Compound	Symmetry	System	Method	Remark	Transition level above valence band (0/-1) [eV]
FeGa$_{2}$Se$_{2}$S$_{2}$	C2	Fe on the Se site	ML-r2SCAN with HSE06 band edges	further charges may be stable	1.56